Estimates for ideal, clean interfaces

Pm$\bar{3}$m niobium monoxide (110) deposited on Pm$\bar{3}$m Ba$_{3}$SnO(100) by ML-r²SCAN+rVV10 => work of separation 1.3 J m-2
P6$_{3}$/mmc Hf$_{3}$Al$_{3}$C$_{5}$(0001) deposited on Fmmm Cs$_{2}$P$_{3}$(001) by ML-r²SCAN+rVV10 (remark: this method failed a lab check: work of separation) => work of separation 0.3 J m-2
P2$_{1}$/m Pt$_{6}$Si$_{5}$(001) deposited on Pm$\bar{3}$n Mo$_{3}$Ge(111) by ML-r²SCAN+rVV10 => work of separation 4.3 J m-2
P6$_{3}$mc beryllium oxide (10$\bar{1}$0) deposited on I4/mcm thallium indium ditelluride (110) by ML-r²SCAN+rVV10 => work of separation 0.3 J m-2
Fm$\bar{3}$m vanadium nitride (100) deposited on I4/m Ti$_{5}$Te$_{4}$(110) by ML-r²SCAN+rVV10 => work of separation 1.1 J m-2
Pnma barium hydride (100) deposited on Fm$\bar{3}$m lithium bromide (110) by ML-r²SCAN+rVV10 => work of separation 0.6 J m-2
Fm-3m Al(111) on R-3c Ba3W2O9(01-12) by ML-r²SCAN+rVV10 (remark: this method failed a lab check: work of separation) => work of separation 0.7 J m-2
lead(111)/rutile-structured silica(100) by ML-r²SCAN+rVV10 (remark: this method failed a lab check: a work of adhesion's change between two substrates) => work of separation 0.4 J m-2
Pca2$_{1}$ cobalt sulfarsenide (010) deposited on Amm2 potassium niobate (100) by ML-r²SCAN+rVV10 => work of separation 0.4 J m-2
P6$_{3}$/mmc osmium(10$\bar{1}$1) deposited on R$\bar{3}$m gallium germanium telluride (0001) by ML-r²SCAN+rVV10 (remark: this method failed a lab check: work of separation) => work of separation 1.2 J m-2
Fm$\bar{3}$m rhodium(111) deposited on Fd$\bar{3}$m PrPt$_{2}$(100) by ML-r²SCAN+rVV10 => work of separation 3.9 J m-2
P6/mmm zirconium diboride (10$\bar{1}$1) deposited on Ccce AuSn$_{4}$(001) by ML-r²SCAN+rVV10 => work of separation 1.6 J m-2
Pnma IrGe(001) deposited on R$\bar{3}$m KLaO$_{2}$(10$\bar{1}$4) by ML-r²SCAN+rVV10 (remark: this method failed a lab check: work of separation) => work of separation 1.2 J m-2
P4/mmm Ba$_{2}$Nb$_{5}$O$_{9}$(001) deposited on P4/mmm NbRu(111) by ML-r²SCAN+rVV10 => work of separation 2.8 J m-2
P6$_{3}$/mmc chromium aluminum carbide (0001) deposited on P$\bar{3}$m1 titanium ditelluride (0001) by ML-r²SCAN+rVV10 => work of separation 2.1 J m-2
P$\bar{4}$m2 HgCdTe$_{2}$(100) [zincblende (110)] deposited on Cc gallium(III) selenide (010) by ML-r²SCAN+rVV10 => work of separation 0.4 J m-2
R32 trinickel diselenide (10$\bar{1}$1) deposited on Pnnm copper diselenide (101) by ML-r²SCAN+rVV10 => work of separation 0.7 J m-2
I$\bar{4}$2m copper cadmium germanium selenide (001) deposited on Cmcm Sr$_{3}$Sn$_{2}$O$_{7}$(100) by ML-r²SCAN+rVV10 => work of separation 0.7 J m-2
R$\bar{3}$m bismuth(0001) deposited on Pm$\bar{3}$m thallium bromide (100) by ML-r²SCAN+rVV10 (remark: this method failed a lab check: work of separation) => work of separation 0.3 J m-2
antimony(0001)/rutile-structured silica(100) by ML-r²SCAN+rVV10 (remark: this method failed a lab check: a work of adhesion's change between two substrates) => work of separation 0.2 J m-2
Pm$\bar{3}$m ScRh$_{3}$(100) deposited on Im$\bar{3}$m vanadium(110) by ML-r²SCAN+rVV10 => work of separation 6 J m-2
P4/mmm titanium aluminide (101) deposited on Pnma thorium disulfide (001) by ML-r²SCAN+rVV10 (remark: this method failed a lab check: work of separation) => work of separation 1.8 J m-2
I4/mcm Zr$_{2}$Ni(101) deposited on P6/mmm iron monostannide (20$\bar{2}$1) by ML-r²SCAN+rVV10 => work of separation 3.3 J m-2
P$\bar{3}$m1 Co$_{2}$AlSi$_{2}$(01$\bar{1}$1) deposited on P4$_{2}$/nmc zirconia(001) by ML-r²SCAN+rVV10 (remark: this method failed a lab check: work of separation) => work of separation 1.4 J m-2
I4/mmm OsAl2(001) on I4/mmm CaO2(001) by ML-r²SCAN+rVV10 => work of separation 7.3 J m-2
I4$_{1}$md niobium phosphide (001) deposited on Pbca hafnium oxide (001) by ML-r²SCAN+rVV10 (remark: this method failed a lab check: work of separation) => work of separation 2.4 J m-2
Pm$\bar{3}$m SrHg(111) deposited on R$\bar{3}$m LiPb(01$\bar{1}$2) by ML-r²SCAN+rVV10 => work of separation 1.1 J m-2
P4/mmm iron platinum (001) deposited on P6$_{3}$/mmc chromium aluminum carbide (0001) by ML-r²SCAN+rVV10 => work of separation 5.9 J m-2
R$\bar{3}$m yttrium oxyfluoride (0001) deposited on R$\bar{3}$m MgAl$_{2}$Se$_{4}$(0001) by ML-r²SCAN+rVV10 => work of separation 0.3 J m-2
Pm$\bar{3}$m ZrRu(111) deposited on P6/mmm yttrium disilicide (11$\bar{2}$0) by ML-r²SCAN+rVV10 => work of separation 3.9 J m-2
P-6m2 ZrTe(10-11) on Pm-3m LaMg(111) by ML-r²SCAN+rVV10 => work of separation 1.9 J m-2
I4/mmm Hf3Te2(001) on P-31c Ti3O(10-11) by ML-r²SCAN+rVV10 => work of separation 1.6 J m-2